Approximate values from a learned model for possibly hypothetical materials (not simulated directly).

[ML-DFT (r2SCAN)] orthorhombic Sc₄O₃ (space group Cmmm) (remark: without LO-TO splitting): highest zone-center phonon = 507 cm⁻¹
[ML-r2SCAN+U] monoclinic SrCaSc₄O₈ (space group P2₁/c) (remark: without LO-TO splitting): highest zone-center phonon = 688 cm⁻¹
[ML-DFT (r2SCAN)] monoclinic Lu₃La₁₃O₂₄ (space group C2) (remark: without LO-TO splitting): highest zone-center phonon = 550 cm⁻¹
[ML-DFT (r2SCAN)] tetragonal HoBeSi (space group P4/nmm) (remark: without LO-TO splitting): highest zone-center phonon = 551 cm⁻¹
[ML-r2SCAN+U] Y2MgMnO6 (space group P21/c) (remark: without LO-TO splitting): highest zone-center phonon = 678 cm⁻¹
[ML-DFT (r2SCAN)] monoclinic Na₅InSe₄ (space group P2₁/m) (remark: without LO-TO splitting): highest zone-center phonon = 243 cm⁻¹
[ML-DFT (r2SCAN)] orthorhombic Zr₃Pb₉O₂F₃₂ (space group Cmcm) (remark: without LO-TO splitting): highest zone-center phonon = 687 cm⁻¹
[ML-r2SCAN+rVV10] monoclinic Sr₂Bi₂S₅ (space group C2/m) (remark: without LO-TO splitting): highest zone-center phonon = 276 cm⁻¹